Rough figures, taken from calculations and perturbed at random.

Within the approximate DFT (r2SCAN) approximation, the formation energy of a vacancy for Ti migration by the vacancy mechanism in Ir (Fm-3m, fcc, on Ir's site, paired with a vacancy of Ir) takes the value about 1.3 eV.
The short answer is that the approximate DFT (r2SCAN) formation energy of a vacancy for Mo migration by the vacancy mechanism in Pt (Fm-3m, fcc, on Pt's site, paired with a vacancy of Pt) is about 1.09 eV.
The approximate DFT (r2SCAN) prediction for the formation energy of a vacancy of migration of the Cr_{Ru}–V_{Ru} pair in hcp ruthenium is 2.90 eV.
Our approximate DFT (r2SCAN) estimate of the formation energy of a vacancy for migration of the Co_{Ir}–V_{Ir} pair in fcc iridium is about 1.6 eV.
For the formation energy of a vacancy of migration of the Al_{Ni}–V_{Ni} pair in fcc nickel, approximate DFT (r2SCAN) yields about 1.19 eV.
Note that the approximate DFT (r2SCAN) formation energy of a vacancy for migration of the Nb_{Ti}–V_{Ti} pair in hcp titanium is 2.78 eV.
If approximate DFT (r2SCAN) is used for Cr migration by the vacancy mechanism in Ir (Fm-3m, fcc, on Ir's site, paired with a vacancy of Ir), the resulting formation energy of a vacancy is about 1.48 eV.
Within the approximate DFT (r2SCAN) approximation, the formation energy of a vacancy for migration of the Si_{Ti}–V_{Ti} pair in hcp titanium takes the value 2.75 eV.
For a system consisting of migration of the Pd_{Ir}–V_{Ir} pair in fcc iridium, the approximate DFT (r2SCAN) formation energy of a vacancy is 2.05 eV.
For reference, the approximate DFT (r2SCAN) formation energy of a vacancy for migration of the Ga_{Au}–V_{Au} pair in fcc gold is 0.74 eV.
In the case of migration of the In_{Ti}–V_{Ti} pair in hcp titanium, the formation energy of a vacancy from approximate DFT (r2SCAN) is 1.96 eV.
